# Surrogate-model predictions for known or invented materials (not simulated directly)

Mg2Ge3O8 (space group P4_332); ML-r2SCAN meta-GGA; static k value 8.3
LaCoIn2 (space group Amm2), neutral La vacancy, La-rich; ML-r2SCAN meta-GGA; formation enthalpy 2.58 eV
a-As0.34Te0.66; an ML model of a learned potential; mass density (ρ) 5.52 g cm⁻³
cubic BaF2(110)/tetragonal CuInS2(101) stack; ML-r2SCAN+rVV10 (remark: this method failed a lab check); W_sep 0.49 J m-2